Approximate values: calculated results with some random noise added.

In approximate HSE06 hybrid DFT, the (+/2+) CTL below the CBM associated with Ti substituting for In next to an O interstitial in bixbyite In2O3 (#206) is about 2.21 eV.
Entry for F substituting for O next to a Ge vacancy in quartz-type GeO2 (remark: F_O–v_Ge(+1) can rearrange into a lower defect; F_O–v_Ge can rearrange into a lower defect): approximate HSE06 hybrid DFT (0/+) CTL below the CBM = about 2.3 eV.
Here the (0/+) CTL below the CBM for Ca substituting for Y next to Ca substituting for Y in cubic Y2O3 (remark: the host may rearrange around Ca_Y–Ca_Y(+1)) is given by approximate HSE06 hybrid DFT as 5.66 eV.
Checked the approximate HSE06 hybrid DFT (3−/2−) CTL below the CBM for Ti substituting for Hf next to a H interstitial defect in monoclinic HfO2 and got 0.33 eV.
Note on Al on Zn's site next to a vacancy of Zn in wurtzite ZnO (P63mc): (0/+) CTL below the CBM with approximate HSE06 hybrid DFT is 2.2 eV.
Modelling La substituting for Ca next to a F interstitial in CaF2 (#225) (remark: the host may rearrange around La_Ca–F_i(-1)) with approximate HSE06 hybrid DFT, one finds that the (−/0) CTL below the CBM is about 0.4 eV.
In this work, the (0/+) CTL below the CBM for substitutional Sn next to substitutional Sn in C (#227) (remark: Sn_C–Sn_C(+1) may not be converged; Sn_C–Sn_C(0) may not be converged) at the approximate HSE06 hybrid DFT level is 3.23 eV.
Estimated (2−/−) CTL below the CBM for C substituting for N next to Mg substituting for Si in beta-Si3N4 (remark: C_N–Mg_Si can rearrange into a lower defect) (approximate HSE06 hybrid DFT): 2.94 eV.
The entry for Mo substituting for In next to a F interstitial defect in bixbyite In2O3 (#206) records the approximate HSE06 hybrid DFT (0/+) CTL below the CBM as 0.2 eV.
For the (−/0) CTL below the CBM of a Si-on-Hf antisite defect next to a Hf vacancy in HfSiO4 (#141), approximate HSE06 hybrid DFT yields 6.8 eV.
